ML-HSE06 gives F(O) in Ga2O3 (gallium(III) oxide) [Fdd2] (remark: further charges may be stable) a transition level above valence band (0/-1) of 4.10 eV.

ML-r2SCAN with HSE06 band edges gives Pt(Mg) in Cu2MgSiSeS3 [Cm] (remark: further charges may be stable) a transition level above valence band (0/-1) of 1.19 eV.

ML-HSE06 gives In(Cr) in NiInCr4S8 [F-43m] (remark: further charges may be stable) a transition level above valence band (0/-1) of 1.16 eV.

ML-r2SCAN with HSE06 band edges gives W(Ta) in CsTaB2O6 [Pmn21] (remark: further charges may be stable) a transition level above valence band (0/-1) of 4.30 eV.

ML-DD-RSH-CAM predicts that Sn(Sb) in Sr3Al3Ge2SbO14 [P321] (remark: further charges may be stable) has a transition level above valence band (0/-1) of 2.69 eV.

ML-r2SCAN with HSE06 band edges predicts that Li on Cd's site in Cu2CdGeSe3S [Cm] (remark: further charges may be stable) has a transition level above valence band (0/-1) of 0.03 eV.

ML-r2SCAN+rVV10 with HSE06 band edges predicts that Al(Zn) in ZnTe (zinc telluride) (remark: further charges may be stable) has a transition level above valence band (0/-1) of 2.16 eV.

ML-HSE06 predicts that Na(Ba) in Ba3SnSi2O8 [P-3m1] (remark: further charges may be stable) has a transition level above valence band (0/-1) of 0.65 eV.

ML-HSE06 gives H(i) in BiCuW2O8 [P-1] (remark: further charges may be stable) a transition level above valence band (0/-1) of 2.07 eV.

ML-r2SCAN+rVV10 with HSE06 band edges predicts that Sb(Te) in GaTe (gallium telluride) [P63/mmc] (remark: further charges may be stable) has a transition level above valence band (0/-1) of 0.01 eV.

ML-r2SCAN with HSE06 band edges predicts that Sn on N's site in GaN [F-43m] (remark: further charges may be stable) has a transition level above valence band (0/-1) of 2.32 eV.

ML-r2SCAN with HSE06 band edges predicts that N(Se) in Be2TeSe [I-42d] (remark: further charges may be stable) has a transition level above valence band (0/-1) of 0.11 eV.